ML-r2SCAN gives BaCaGe in P-421c (at 300 K) an isotopically pure lattice thermal conductivity of 1.36 W/(m K).
ML-r2SCAN gives cubic Sn3Ge23 in No. 223 (at 300 K) an isotopically pure lattice thermal conductivity of 8.5 W/(m K).
ML-r2SCAN gives monoclinic AgAlSeS in No. 9 (temperature: 300) a mean lattice thermal conductivity with one isotope of each element at 300 K by the Boltzmann equation in r2SCAN of 0.78 W/(m K).
ML-r2SCAN predicts that orthorhombic SrEr2O4 in No. 62 has a mean lattice thermal conductivity with one isotope of each element at 300 K by the Boltzmann equation in r2SCAN of 5.2 W/(m K).
ML-r2SCAN gives tetragonal Cs2PbGa in No. 88 (temperature: 300) a mean lattice thermal conductivity with one isotope of each element at 300 K by the Boltzmann equation in r2SCAN of 0.255 W/(m K).
ML-r2SCAN predicts that orthorhombic Cs3MgAgBiF11 in No. 30 has a mean lattice thermal conductivity with one isotope of each element at 300 K by the Boltzmann equation in r2SCAN of 0.57 W/(m K).
ML-r2SCAN+rVV10 gives tetragonal MgZnMo2S8 in No. 111 (temperature: 300) a mean lattice thermal conductivity with one isotope of each element at 300 K by the Boltzmann equation in r2SCAN of 4.1 W/(m K).
ML-r2SCAN predicts that orthorhombic MnAgWO7 in No. 63 (at 300 K) has an isotopically pure lattice thermal conductivity of 2.29 W/(m K).
ML-r2SCAN gives Na6CoS4 in P63mc (at 300 K) an isotopically pure lattice thermal conductivity of 1.59 W/(m K).
ML-r2SCAN+rVV10 predicts that rhombohedral CsGdBeTe3S in No. 166 has a mean lattice thermal conductivity with one isotope of each element at 300 K by the Boltzmann equation in r2SCAN of 1.03 W/(m K).
ML-r2SCAN predicts that monoclinic BaAs2S6 in No. 11 (temperature: 300) has a mean lattice thermal conductivity with one isotope of each element at 300 K by the Boltzmann equation in r2SCAN of 0.58 W/(m K).
ML-r2SCAN+U predicts that monoclinic CaLaFeMoO6 in No. 4 (at 300 K) has an isotopically pure lattice thermal conductivity of 3.5 W/(m K).
ML-r2SCAN+U predicts that triclinic FeAl(BiO3)2 in No. 2 (at 300 K) has an isotopically pure lattice thermal conductivity of 2.68 W/(m K).
ML-r2SCAN predicts that NiAl31O48 in C2/c (temperature: 300) has a mean lattice thermal conductivity with one isotope of each element at 300 K by the Boltzmann equation in r2SCAN of 19.7 W/(m K).
ML-r2SCAN gives LiMg6V2PPdO12 in P21/c a mean lattice thermal conductivity with one isotope of each element at 300 K by the Boltzmann equation in r2SCAN of 8.0 W/(m K).
ML-r2SCAN gives tetragonal In2AlAs3 in No. 119 (at 300 K) an isotopically pure lattice thermal conductivity of 18.0 W/(m K).
ML-r2SCAN+U gives monoclinic KCuIF6 in No. 13 (at 300 K) an isotopically pure lattice thermal conductivity of 0.81 W/(m K).
ML-r2SCAN predicts that rhombohedral Ba3As2O8 in No. 166 (at 300 K) has an isotopically pure lattice thermal conductivity of 1.42 W/(m K).
ML-r2SCAN predicts that monoclinic Mg6TeSe2S3 in No. 11 has a mean lattice thermal conductivity with one isotope of each element at 300 K by the Boltzmann equation in r2SCAN of 2.81 W/(m K).
ML-r2SCAN+rVV10 predicts that orthorhombic Mg3ZnS4 in No. 31 has a mean lattice thermal conductivity with one isotope of each element at 300 K by the Boltzmann equation in r2SCAN of 14.1 W/(m K).
ML-r2SCAN gives monoclinic Ra2CaWSe6 in No. 15 (at 300 K) an isotopically pure lattice thermal conductivity of 0.60 W/(m K).
ML-r2SCAN gives monoclinic Ba2LaLuGa2O8 in No. 4 (at 300 K) an isotopically pure lattice thermal conductivity of 1.52 W/(m K).
ML-r2SCAN+rVV10 gives Y4In2S9 in P-3c1 (at 300 K) an isotopically pure lattice thermal conductivity of 2.09 W/(m K).
ML-r2SCAN predicts that hexagonal Zn2Sn3O8 in No. 186 (at 300 K) has an isotopically pure lattice thermal conductivity of 8.7 W/(m K).
ML-r2SCAN predicts that monoclinic Pb2Sn4O9F2 in No. 12 (at 300 K) has an isotopically pure lattice thermal conductivity of 1.74 W/(m K).
ML-r2SCAN predicts that tetragonal CdBeTe2 in No. 122 has a mean lattice thermal conductivity with one isotope of each element at 300 K by the Boltzmann equation in r2SCAN of 6.8 W/(m K).
ML-r2SCAN predicts that orthorhombic SrCdGa4O8 in No. 44 has a mean lattice thermal conductivity with one isotope of each element at 300 K by the Boltzmann equation in r2SCAN of 1.34 W/(m K).
ML-r2SCAN+rVV10 predicts that tetragonal HgMg2S3 in No. 111 (at 300 K) has an isotopically pure lattice thermal conductivity of 2.78 W/(m K).
ML-r2SCAN+D4 predicts that triclinic bismuth selenoiodide in No. 2 has a mean lattice thermal conductivity with one isotope of each element at 300 K by the Boltzmann equation in r2SCAN of 0.75 W/(m K).
ML-r2SCAN+rVV10 predicts that ZnTb2S4 in Pnma (at 300 K) has an isotopically pure lattice thermal conductivity of 3.8 W/(m K).
ML-r2SCAN predicts that monoclinic CeCuOTe in No. 11 (at 300 K) has an isotopically pure lattice thermal conductivity of 1.49 W/(m K).
ML-r2SCAN+rVV10 gives triclinic Ag8Al7TcF32 in No. 2 (at 300 K) an isotopically pure lattice thermal conductivity of 1.32 W/(m K).